Note: every value here is a machine-learned estimate of the named method's result; none was calculated or measured. Some random noise has been added.

Note that the surrogate HSE06 pair binding strength (energy by which the neutral pair lies below its separate neutral constituents) for an extra Pt atom between lattice sites and a single Au atom replacing Mo in adjacent positions in the MoS2 (P63/mmc) lattice is 1.5 eV.
The surrogate HSE06 prediction for the pair binding strength (energy by which the neutral pair lies below its separate neutral constituents) of one N atom in an interstitial position adjacent to the Ta_i defect in silicon is 2.0 eV.
Based on surrogate HSE06, the defect-pair binding energy for a defect pair in zinc-blende GaAs with Re on the Ga sublattice next to Hf substituting for Ga (remark: all defects neutral) is estimated at about 0.66 eV.
Method: surrogate HSE06; property: binding energy (separated minus paired, all defects neutral); structure: Zr substituting for B as a nearest neighbour of N at an interstitial site in zinc-blende BAs; value: 2.07 eV.
Within the surrogate HSE06 approximation, the binding energy (energy released when two neutral defects form a neutral pair) for the 1NN complex of one Ga atom in place of a host Te atom with Cd occupying one Te site in monolayer MoTe2 takes the value 0.31 eV.
At the surrogate HSE06 level, the interstitial trapping energy (energy before capture minus energy after, neutral charge states throughout) for one Mo atom in an interstitial position attached to the vacancy-dopant cluster Bi4V in silicon is 0.4 eV.
We report the surrogate HSE06 neutral-pair binding energy (positive when the pair is more stable than its separate neutral parts) for the Cr adatom in the first coordination shell of an adsorbed N atom in monolayer MoSe2 as about 2.3 eV.
In the surrogate r2SCAN description of an overlayer of Ni(111) on TaN-ended ε-TaN-type TaN(11-21) with 1.9 atoms of N per square nanometre at the buried interface (remark: not checked against measurements), the relaxed work of adhesion is about 3.09 J/m2.
Checked the surrogate HSE06 binding energy (energy released when two neutral defects form a neutral pair) for N at an interstitial site and one Pt atom in an interstitial position side by side in germanium and got 2.27 eV.
When substitutional W immediately neighbouring La at a site normally held by Ge in Ge (Fd-3m) (remark: all defects neutral) is treated with surrogate HSE06, the binding energy is 2.4 eV.
According to surrogate r2SCAN, the interface segregation energy (referenced to the dopant inside the semiconductor, negative if the best interface site attracts it) for an interface between HfGe and Si(110) containing one Fe atom in an interstitial position (remark: an idealized interface) equals -2.7 eV.
For a single N interstitial where HfGe2 meets Ge(001) (remark: an idealized interface), surrogate r2SCAN gives the energy of segregation (dopant at the optimal interface site minus dopant in the semiconductor) as -2.9 eV.
Applied to a single Zn interstitial placed at the Pb (fcc)-on-SiGe(001) interface (remark: an idealized interface), surrogate r2SCAN gives the solute segregation energy (energy with the dopant at its preferred interface site less that with it in the semiconductor) as -2.0 eV.
For the binding energy (cost of moving the two defects far apart, all species neutral) for one Ba atom in place of a host Zr atom and one Se atom in place of a host O atom on neighbouring sites in zircon, ZrSiO4, the surrogate HSE06 value is 1.66 eV.
The predicted relaxed interfacial work of separation for MgF2(100) (rutile structure) covered first with Al at 4.5 atoms per nm² and then with Ga(010) (remark: not checked against measurements), using surrogate r2SCAN, is 0.19 J/m2.
The short answer is that the surrogate HSE06 pairwise binding energy for the nearest-neighbour pair of interstitial Fe and the P-on-B substitution in BN (F-43m) (remark: all defects neutral) is 0.35 eV.
In the case of HfO2(001) (tetragonal zirconia structure) coated with Ru(0001), with 0.17 ML of O at the boundary (remark: not checked against measurements), the relaxed work of separation (cost per unit area of detaching the film, with the impurity on the more favourable face) from surrogate r2SCAN is about 1.3 J/m².
We consider a layer of Ag(111) on a substrate of rutile-type SnO2(100) with 6.6e14 atoms/cm² of Cl sandwiched between them (remark: not checked against measurements), for which the surrogate r2SCAN impurity-modified work of separation is about 0.1 J/m².
